| Formula | Functional | Remark | Work of separation [J/m²] |
|---|---|---|---|
| Ca-terminated CaZrO3 (010) (orthorhombic perovskite structure)/CuZn (110) interface | ML-r2SCAN+rVV10 | this method failed a lab check | 1.0 |
| Nb2O5 (111) (B-type pentoxide structure)/Ce (111) interface | ML-r2SCAN+rVV10 | this method failed a lab check | 2.6 |
| CdF2 (111) (fluorite structure)/Bi (0001) interface | ML-r2SCAN+rVV10 | this method failed a lab check | 0.4 |
| TaN-terminated TaN (11−21) (ε-TaN structure)/Nb (110) interface | ML-r2SCAN+rVV10 | this method failed a lab check | 3.8 |
| Pt2Si (100) (ThH2 structure)/CuAu (101) interface | ML-r2SCAN+rVV10 | this method failed a lab check | 2.7 |
| V-terminated VB2 (0001) (aluminium diboride structure)/Mo (110) interface | ML-r2SCAN+rVV10 | this method failed a lab check | 5.8 |
| Pd2Si (11−21) (Fe2P structure)/Pb (001) interface | ML-r2SCAN+rVV10 | this method failed a lab check | 1.5 |
| CuZn(110) on Ru-ended RuSi(111) (caesium chloride structure) | ML-r2SCAN+rVV10 | this method failed a lab check | 2.8 |
| Pb(111) on Mo2N(101) (anti-anatase structure) | ML-r2SCAN+rVV10 | this method failed a lab check | 1.7 |
| YTaO4 (010) (M′-fergusonite structure)/Cd (0001) interface | ML-r2SCAN+rVV10 | this method failed a lab check | 0.4 |
| PbO (001) (litharge structure)/Cu (001) interface | ML-r2SCAN+rVV10 | this method failed a lab check | 0.7 |
| OsO2 (101) (rutile structure)/Ru (0001) interface | ML-r2SCAN+rVV10 | this method failed a lab check | 3.1 |
| RuO2 (110) (rutile structure)/Co (0001) interface | ML-r2SCAN+rVV10 | this method failed a lab check | 2.6 |
| CaWO4 (112) (scheelite structure)/Ag (111) interface | ML-r2SCAN+rVV10 | this method failed a lab check | 0.5 |
| WSi2 (001) (molybdenum disilicide structure)/Mo (110) interface | ML-r2SCAN+rVV10 | this method failed a lab check | 4.7 |
| Ti-terminated Ti2SnC (0001) (211 MAX structure)/Ba (110) interface | ML-r2SCAN+rVV10 | this method failed a lab check | 1.9 |
| Ta2Si (112) (CuAl2 structure)/Fe (110) interface | ML-r2SCAN+rVV10 | this method failed a lab check | 4.3 |
| CuAu(101) on LaAlO3(10−14) (rhombohedral perovskite structure) | ML-r2SCAN+rVV10 | this method failed a lab check | 1.0 |
| Nb-terminated NbB2 (0001) (aluminium diboride structure)/Ag (001) interface | ML-r2SCAN+rVV10 | this method failed a lab check | 3.2 |
| CaTiO3 (100) (orthorhombic perovskite structure)/RuAl (110) interface | ML-r2SCAN+rVV10 | this method failed a lab check | 1.4 |
| AlF3 (10−10) (rhombohedral trifluoride structure)/Cu (001) interface | ML-r2SCAN+rVV10 | this method failed a lab check | 0.3 |
| MoN-terminated MoN (11−20) (δ-MoN structure)/Nb (110) interface | ML-r2SCAN+rVV10 | this method failed a lab check | 4.5 |
| SiC (110) (zinc blende structure)/Zn (0001) interface | ML-r2SCAN+rVV10 | this method failed a lab check | 1.8 |
| V(110) on HfC(001) (rock salt structure) | ML-r2SCAN+rVV10 | this method failed a lab check | 3.6 |
| YAlO3 (100) (orthorhombic perovskite structure)/CuAu (101) interface | ML-r2SCAN+rVV10 | this method failed a lab check | 1.1 |
| TaB (111) (CrB structure)/Ce (001) interface | ML-r2SCAN+rVV10 | this method failed a lab check | 3.4 |
| HfO2 (001) (tetragonal zirconia structure)/Zn (0001) interface | ML-r2SCAN+rVV10 | this method failed a lab check | 0.5 |
| B-terminated TaB2 (0001) (aluminium diboride structure)/CuAu (101) interface | ML-r2SCAN+rVV10 | this method failed a lab check | 2.6 |
| YF3 (111) (β-YF3 structure)/Na (110) interface | ML-r2SCAN+rVV10 | this method failed a lab check | 0.5 |
| TiC (110) (rock salt structure)/Ag (001) interface | ML-r2SCAN+rVV10 | this method failed a lab check | 2.4 |
| ReO3 (110) (rhenium trioxide structure)/Hf (0001) interface | ML-r2SCAN+rVV10 | this method failed a lab check | 5.0 |
| PbF2 (110) (fluorite structure)/Fe (110) interface | ML-r2SCAN+rVV10 | this method failed a lab check | 0.9 |